Estimates for ideal, clean interfaces

Pt3Si(11-1) with a LaRu2(111) overlayer / ML-estimated r²SCAN+rVV10 / W_sep 3.59 J/m^2
F-43m ScNiSb(110) on R-3m CsICl2(01-12) / ML-estimated r²SCAN+rVV10 / W_sep 1.95 J/m^2
RuS2(100) with a ZnGa2Se4(100) overlayer / ML-estimated r²SCAN+rVV10 / W_sep 0.65 J/m^2
NiAl(110) on top of VC(110) (rock salt structure) / ML-estimated r²SCAN+rVV10 (remark: this method has passed no lab check, and failed one on pairs that react) / W_sep 3.82 J/m^2
Bi2O2Te(103) with an orthorhombic CsPbBr3(010) overlayer / ML-estimated r²SCAN+rVV10 / W_sep 0.49 J/m^2
YZn(111) with a CuTe(001) overlayer / ML-estimated r²SCAN+rVV10 / W_sep 1.62 J/m^2
I4/mcm CsN3(112) on P-3m1 Hf2N2S(0001) / ML-estimated r²SCAN+rVV10 / W_sep 0.66 J/m^2
Fd-3m LiZn(110) on Fd-3m Si(110) / ML-estimated r²SCAN+rVV10 (remark: this method failed a lab check: work of separation) / W_sep 2.16 J/m^2
PbTe(110) with a CuGaS2(101) overlayer / ML-estimated r²SCAN+rVV10 / W_sep 0.65 J/m^2
Ba2TiO4(001) with a TiRu(100) overlayer / ML-estimated r²SCAN+rVV10 (remark: this method failed a lab check: work of separation) / W_sep 1.34 J/m^2
Nd2O2Se(0001) with a BaS3(001) overlayer / ML-estimated r²SCAN+rVV10 / W_sep 0.56 J/m^2
Pm-3m VRh3(100) on Im-3m W(110) / ML-estimated r²SCAN+rVV10 / W_sep 6.33 J/m^2